| formula | symmetry | case | functional | remark | result |
|---|---|---|---|---|---|
| a-Ta0.64La0.19Si0.11Ca0.06Ox | - | - | ML-r2SCAN | a learned potential made the glass | static dielectric constant 17 |
| Sr4SI3 | P2/c | - | ML-r2SCAN | - | shear modulus 15 GPa |
| orthorhombic LuY2S4 | Cmcm, No. 63 | (001) surface plane | ML-r2SCAN | - | surface energy 0.7 J/m² |
| RhTe2/ZrNCl monolayer | - | - | ML-r2SCAN+rVV10 | - | unrelaxed work of separation 0.2 J/m² |
| junction between Al0.9375Ga0.0625As0.5625P0.4375 and InxAl1−xP (x = 0.375), coherently strained to (001)-oriented GaAs | - | - | ML-HSE06 + spin-orbit coupling | this method failed a lab check | electron barrier from the first layer into the second 0.1 eV |
| Pt2Si–Ga2AsSb(001) interface | - | - | ML-r2SCAN | - | interface energy 0.6 J/m² |
| rhombohedral KRhO2 | R-3m, No. 166 | (02-21) surface plane, from the bulk band edges | ML-HSE06 | - | ionization potential 3.9 eV |
| orthorhombic ordered In0.2Al0.8Sb | P2_12_12, No. 18 | - | ML-HSE06 | - | electronic permittivity 11 |
| C11H15BrN2O3P | P-1 | - | ML-r2SCAN+rVV10 | - | mean electron effective mass 8 electron masses |
| AuPdGe2 | R3m | Au and Pd on each other's sites, charge: 0 | ML-r2SCAN+rVV10 | - | energy to exchange two nearby atoms 0.2 eV |
| junction between InP and ZnTe, coherently strained to (001)-oriented In0.625Ga0.375As | - | - | ML-HSE06 + spin-orbit coupling | this method failed a lab check | electron barrier from the first layer into the second 1.1 eV |
| tetragonal ordered Hf0.5Ti2.5Fe2 | P4/mmm, No. 123 | (112) surface plane | ML-RPBE | - | adsorption energy of OH by RPBE -2.0 eV |